Estimates, from a fitted model

# ML-estimated band gap [eV]; ML-estimated heat of formation [eV/atom]; ML-estimated shear modulus [GPa]
Sm2CBr2: 0.45 -1.52 19.5
Cs0.4Rb0.6SmGeSe4: 2.21 -1.32 12.9
AsNbO5: 3.82 -2.15 49.7
Zn1.86Cd1.14P2 (P42/nmc): 1.05 -0.30 31.0
VAg2Cl0.03I2.97O11: 2.42 -0.68 16.1
LaEr3S4.2Se1.8: 2.09 -2.33 33.2
POCl: 4.92 -1.25 7.0
PbSe0.97S0.03: 0.23 -0.50 26.2
Ba1.07Ga1.94O2.8S1.2: 4.09 -2.30 33.4
Rb1.54Cu0.38Ti7.62O16: 2.81 -3.15 60
CdTa0.99Ru0.01NO2: 2.39 -1.80 85
Al2Na2Bi2S3Cl8: 2.49 -1.39 10.5
Ca2AgSn3Sb3P3: 0.43 -0.43 22.7
Nb2H15N6Cl7: 3.37 -0.72 9.1
Ca3Bi4O6F6: 3.83 -2.61 34.6
Ba6Nb3HBr6O11: 3.98 -2.83 20.5
Ga0.1In0.9N: 1.12 -0.14 61
Eu4Si3Se6O6: 1.68 -2.36 29.6
ZrS0.52Se1.48: 1.24 -1.58 24.6
BaSnHgSe4: 2.21 -0.95 14.6
CsLuSe2: 3.13 -1.93 24.2
Cs2Ge3(SbS5)2: 2.52 -0.66 11.5
Lu(YS2)3: 2.39 -2.36 33.1
InH(WO4)2: 3.85 -2.00 35.7